HgMnF6 (R-3) was studied in ML-r2SCAN and HSE06, where its electronic permittivity equals 2.87.

Within ML-r²SCAN, Y3Ga6NiIrPd2 (P4/mmm) is found to have a plasma frequency of 4.35 eV.